However they are worded, all statements below give machine-learned estimates of the named method's results, not calculations or measurements. Some random noise has been added.

This section concerns the Rh(111)/Ga2O3(010) (β-gallia structure) junction incorporating 2.2 oxygen atoms per square nanometre (remark: this method failed a lab check: a work of adhesion's change between two substrates), whose film-substrate work of separation (including relaxation, with the impurity remaining on the surface where it is more stable) in ML-r2SCAN+rVV10 is about 1.5 J/m².
Checked the ML-HSE06 pairing energy (positive if bound) for neutral pair from neutral constituents for a pair made of a carbon substitutional on silicon and a rhenium substitutional on germanium in zinc blende SiGe (F-43m, atomically ordered alloy) and got about 0.96 eV.
The predicted relaxed separation energy per unit area for a film of Rh(111) on PtCoO2(01-12) (delafossite structure) with 7.2e14 atoms/cm² of nitrogen at the interface (remark: not checked against measurements), using ML-r2SCAN, is 0.8 J/m².
ML-r2SCAN+rVV10 work of separation (relaxed, with the impurity staying on whichever surface gives the lower energy) for Pd(001)/Al2O3(11-20) (corundum structure) with 5.6e14 atoms/cm² of chlorine between film and substrate (remark: this method failed a lab check: a work of adhesion's change between two substrates): 0.2 J/m².
With ML-HSE06, the incremental interstitial binding energy for the complex formed when oxygen at an interstitial site joins the vacancy-centred B3V cluster in diamond-cubic Ge (remark: all defects neutral) is about 2.81 eV.
Note that the ML-r2SCAN interfacial work of separation for Pd(111) bonded to MgAl2O4(001) (spinel structure) with boron at a dose of 2.3e14 cm^-2 in between (remark: not checked against measurements) is 0.85 J/m².
With ML-r2SCAN, the dopant segregation energy (positive if the dopant prefers the semiconductor interior to every interface site) for Pd2Ge on Si(111) with one beryllium atom in place of a host Si atom at the interface (remark: an idealized interface) is -1.43 eV.
Estimated stepwise interstitial binding energy for the complex formed when one cobalt atom in an interstitial position joins a vacant site bordered by three Al in substitutional positions in diamond cubic elemental silicon (remark: all defects neutral) (ML-HSE06): 2.09 eV.
In the ML-r2SCAN description of Ni(111)/Hf-ended SrHfO3(101) (orthorhombic perovskite structure) with 13.6 silicon atoms per square nanometre between film and substrate (remark: not checked against measurements), the work of separation after relaxation is 0.61 J/m².
Density functional theory with ML-HSE06 puts the pairing energy (neutral pair from neutral constituents, isolated defects minus complex) for a defect pair of palladium in an interstitial position and beryllium at a substitutional site (Pd_{i}–Be_{Si}) in diamond cubic Si (#227) at 2.0 eV.
For Si containing an interstitial iron atom attached to the AsV cluster (remark: all defects neutral), the interstitial-to-cluster binding energy expected from ML-HSE06 is 4.01 eV.
